Approximate values from a learned model for possibly hypothetical materials (not simulated directly)

AgBi$_{2}$ [C2/m, #12] | ML-r²SCAN+rVV10 | shear modulus: 14.1 GPa
BaCu2S4 [P42/mnm], Si on S's site | ML-r²SCAN with HSE06 band edges (remark: further charges may be stable) | transition level above valence band (+1/0): 0.67 eV
Ru$_{3}$NiSr$_{4}$O$_{13}$ (010) surface [C2/m, #12] | ML-r2SCAN meta-GGA | adsorption energy of O by r2SCAN: 2.01 eV
FeBe2Si [F-43m] | ML-r2SCAN meta-GGA | formation energy: 0.03 eV/atom
P21/m ZrTe3(001) on Pm-3m LaPd3(100), fit 2 | ML-r²SCAN+rVV10 (remark: this method failed a lab check) | work of separation: 1.80 J/m²
ScMgF$_{5}$ [C2/c, #15] | ML-r²SCAN+U (remark: without LO-TO splitting) | highest zone-center phonon frequency: 609 cm-1
amorphous Hf45La30Y20Al5 oxide | ML-r²SCAN+rVV10 (remark: a learned potential made the glass) | density: 7.31 g/cm³
La$_{3}$Si$_{2}$O$_{8}$Cl [C2/c, #15], at 300 K | ML-r2SCAN meta-GGA | isotopically pure lattice thermal conductivity: 1.64 W/(m K)
AlAs$_{0.6875}$Sb$_{0.3125}$/In$_{0.5625}$Ga$_{0.4375}$As$_{0.0625}$P$_{0.9375}$ interface, strained to GaAs (001) | ML-HSE06 + spin-orbit coupling (remark: this method failed a lab check) | hole barrier from the first layer into the second: 0.47 eV
Ge$_{25}$Te$_{24}$S$_{51}$ glass (at.%) | ML-r2SCAN meta-GGA (remark: a learned potential made the glass) | static dielectric constant: 9.3
ML HfSe$_{2}$ contacted by VTe$_{2}$ | ML-r²SCAN+rVV10 | unrelaxed work of separation: 0.27 J/m²
PtW$_{23}$Ta$_{8}$ [P4/mmm, #123] | ML-r2SCAN meta-GGA | shear modulus: 135 GPa
P-31m SrSb2O6(10-11) on P21/m PbTi3O7(100) | ML-r²SCAN+rVV10 (remark: this method failed a lab check) | work of separation: 0.98 J/m²
PbZr$_{0.5}$Ti$_{0.5}$O$_{3}$/PbHf$_{0.25}$Ti$_{0.75}$O$_{3}$ interface, strained to SrZr$_{0.25}$Hf$_{0.75}$O$_{3}$ (001) | an ML model of a dielectric-dependent hybrid + spin-orbit coupling (remark: this method failed a lab check) | hole barrier from the first layer into the second: -0.06 eV
C$_{15}$H$_{12}$MoN$_{2}$O$_{6}$ [P$\bar{1}$, #2] | ML-r²SCAN+rVV10 | hole mass: 11.2 m_e
Al$_{2}$MgO$_{4}$ [Pnma, #62], fluorine interstitial | an ML model of the study of a defect (r²SCAN, against HSE06's band edges, with one trapped carrier's self-interaction removed) (remark: further charges may be stable) | defect's formation energy in mid-gap, under the growth that favours it: 3.58 eV